Estimates, from a fitted model

For each compound: ML-estimated thermal conductivity κ [W/(cm K)]; ML-estimated atomic volume [Å³]
GaSbS₂ = 0.106 23
LiAlS2 = 0.104 19.7
neodymium digermanate = 0.0221 13.3
Cd₀.₆₆Mg₀.₃₄Te = 0.0196 33
cubic TbFeTi (space group No. 216) = 0.056 19.3
Zn₀.₄₃Mn₀.₅₇Te = 0.0323 29
AgBr₀.₁Cl₀.₉ = 0.0057 22
Tm₃DyS₆ = 0.0163 22
Al₂Ba₃As₄ = 0.0123 30
CdTe0.53S0.47 = 0.0275 29
Ti₁.₀₀₇S₁.₈₈O₀.₁₂ = 0.0362 18.9
BaLa2NiSe5 = 0.0080 26
ScRb₄ICl₆ = 0.0073 34
CdFPbBiS₃ = 0.0068 23
SiSnPd = 0.247 18.4
BaGa₁.₉₄Cr₀.₀₆GeS₆ = 0.0097 23
cubic Ta₀.₉₇V₀.₀₃Mo₁.₀₂ (space group No. 225) = 1.03 16.6
NdLi3Sb2 = 0.0225 22
V₁.₉Ti₀.₁O₅ = 0.0305 13.1
Mg₁.₉₃Zn₀.₀₇Si = 0.0482 21
Sn4GeN4 = 0.066 16.8
Cd3Zr2Se9 = 0.0102 25
La3Ga5O12 = 0.0462 13.3
CdSiSb₂ = 0.0468 29
monoclinic PtTa₂S₆ (space group No. 12) = 0.145 19.3
MnCI6 = 0.0086 39
AsCoTi = 0.101 13.6
Sc₁₂Cu₂P₇ = 0.057 18.0
B11H2Cl11O = 0.0147 18.4
Ba4P2S (space group I-42d) = 0.0071 33
Ca₂.₉₅₈Mn₀.₀₀₃Fe₀.₀₉₉Al₁.₈₄Ga₀.₁Si₃O₁₂ = 0.067 10.4
PrNa₃Sb₂ = 0.0148 28